crystal; symmetry; functional; r2SCAN band gap with spin-orbit coupling [eV]
monoclinic C14H8Cl2O2; P2/c; ML-r²SCAN + spin-orbit coupling; 2.48
SeO2Cl2; Fdd2; ML-r²SCAN + spin-orbit coupling; 3.48
monoclinic AgHBrCl; Cm; ML-r²SCAN + spin-orbit coupling; 2.49
triclinic O24H16Cd2N18; P-1; ML-r²SCAN + spin-orbit coupling; 1.40
rhombohedral TaAs3P6O24; R3; ML-r²SCAN + spin-orbit coupling; 3.06
monoclinic C10H15N5O4; P21; ML-r²SCAN + spin-orbit coupling; 3.63
CdSr2Br2; P-3m1; ML-r²SCAN + spin-orbit coupling; 0.41
Rb4UO2(PO4)2; P42/nmc; ML-r²SCAN + spin-orbit coupling; 2.19
trigonal Bi5LiSe8; P3m1; ML-r²SCAN + spin-orbit coupling; 0.20
tetragonal MgRb2Te2; I41/a; ML-r²SCAN + spin-orbit coupling; 2.61
RaBe2P2; I4/mmm; ML-r²SCAN + spin-orbit coupling; 0.69
monoclinic Sn2CdNb2Br4O6; Cc; ML-r²SCAN + spin-orbit coupling; 2.04
monoclinic Ag2NaPF6; P21; ML-r²SCAN + spin-orbit coupling; 2.23
monoclinic Ga2TeS2; Cc; ML-r²SCAN + spin-orbit coupling; 1.98
orthorhombic TaYBa4O8; Cmmm; ML-r²SCAN + spin-orbit coupling; 3.50
orthorhombic In6Al2CaS13; Cmc21; ML-r²SCAN + spin-orbit coupling; 1.92
orthorhombic PbC4N6; Pnma; ML-r²SCAN + spin-orbit coupling; 3.58
orthorhombic CdZn2Mg3Sb4; Pmn21; ML-r²SCAN + spin-orbit coupling; 0.26
C4H8Cl2CdN8; P21/c; ML-r²SCAN + spin-orbit coupling; 4.49
cubic CdCs2GeCl6; Fm-3m; ML-r²SCAN + spin-orbit coupling; 1.95
Rb4GeO4; P21/c; ML-r²SCAN + spin-orbit coupling; 3.31
monoclinic O16H18N4S2; P21/c; ML-r²SCAN + spin-orbit coupling; 4.80
tetragonal Pt4O5N2; I4cm; ML-r²SCAN + spin-orbit coupling; 0.79
monoclinic C14H10PNO2; Cc; ML-r²SCAN + spin-orbit coupling; 3.51